Estimates for ideal, clean interfaces

Crystal; Functional; Remark; Work of separation [J m⁻²]
SiC(111)A [F-43m]/GaN(0001)A [P63mc] junction; ML-estimated r²SCAN+rVV10; -; 4.25
CoGa3(001) [P42/mnm]/CuSe2(101) [Pnnm] junction; ML-estimated r²SCAN+rVV10; -; 2.14
ScPd3(111) [Pm-3m]/SrZnO2(001) [Pnma] junction; ML-estimated r²SCAN+rVV10; this method failed a lab check: work of separation; 1.87
ZrAl3(001) [I4/mmm]/CdSnP2(100) [I-42d] junction; ML-estimated r²SCAN+rVV10; this method failed a lab check: work of separation; 1.75
V3B2(100) [P4/mbm]/Ta2C(10-10) [P-3m1] junction; ML-estimated r²SCAN+rVV10; -; 5.81
RhSi(111) [P213]/BN(0001) [P63/mmc] junction; ML-estimated r²SCAN+rVV10; this method failed a lab check: work of separation; 0.63
Fm-3m YP(100) on Pmc21 InGaN2(010) [wurtzite (10-10)]; ML-estimated r²SCAN+rVV10; this method failed a lab check: work of separation; 1.35
W(110) [Im-3m]/As2Te3(100) [C2/m] junction; ML-estimated r²SCAN+rVV10; this method failed a lab check: work of separation; 2.72
CoSi(110) [P213]/TaSe3(001) [P21/m] junction; ML-estimated r²SCAN+rVV10; -; 0.83
Sr2Nb5O9(001) [P4/mmm]/MoB2(10-11) [R-3m] junction; ML-estimated r²SCAN+rVV10; -; 2.23
P63/mmc MoTe2(0001) on Pmmm KAuO2(001); ML-estimated r²SCAN+rVV10; -; 0.22
P21212 Pd7Se4(010) on P42/mnm TiO2(101); ML-estimated r²SCAN+rVV10; this method failed a lab check: work of separation; 0.8
DyNiSb(110) [F-43m]/ScNiBi(110) [F-43m] junction; ML-estimated r²SCAN+rVV10; -; 2.73
YSi2(11-20) [P6/mmm]/NbAs(103) [I41md] junction; ML-estimated r²SCAN+rVV10; -; 1.6
FeSi(110) [P213]/CdSnAs2(110) [I-42d] junction; ML-estimated r²SCAN+rVV10; -; 2.05
FeB-structured HfSi(210) with a Na(110) overlayer; ML-estimated r²SCAN+rVV10; this method has passed no lab check, and failed one on pairs that react; 1.08